SrSnTeO₆ in P312 (at 300 K) was studied in ML-r²SCAN, where its isotopically pure lattice thermal conductivity equals 8 W/(m K).
Within ML-r²SCAN, Ba4SiO6 in Pmm2 is found to have a mean lattice thermal conductivity with one isotope of each element at 300 K by the Boltzmann equation in r2SCAN of 1.2 W/(m K).
Lu₄GeO₈ in P-4m2 (temperature: 300) was studied in ML-r²SCAN, where its mean lattice thermal conductivity with one isotope of each element at 300 K by the Boltzmann equation in r2SCAN equals 4 W/(m K).
Within ML-r²SCAN+U, NiInGaO4 in Imma (at 300 K) is found to have an isotopically pure lattice thermal conductivity of 27 W/(m K).
Within ML-r²SCAN+U, Li₄GaCr₃O₈ in P2/m (at 300 K) is found to have an isotopically pure lattice thermal conductivity of 10 W/(m K).
Within ML-r²SCAN, Gd₅Lu₃O₁₂ in R-3 (at 300 K) is found to have an isotopically pure lattice thermal conductivity of 10 W/(m K).
Within ML-r²SCAN, BaCuIrO₆ in C2 (at 300 K) is found to have an isotopically pure lattice thermal conductivity of 3 W/(m K).
Rb2AgAuCl6 in I4/mmm (at 300 K) was studied in ML-r²SCAN+rVV10, where its isotopically pure lattice thermal conductivity equals 0.5 W/(m K).